Within ML-r²SCAN, YCa4SrSb4P4 (Cmmm) is found to have an interband ε_2 at 1.5 eV of 8. Within ML-r²SCAN, the (211) facet of scandium molybdenum nitride ScMoN2 (P-1) is found to have a predicted E_g(surface) of 0.3 eV.